# ML estimates for possibly hypothetical materials (not simulated directly)

When a Mn₃Zr gate on Al₂O₃ is calculated with ML-DFT-r2SCAN (remark: a learned potential made the glass), the unrelaxed work of separation is 2.91 J m-2.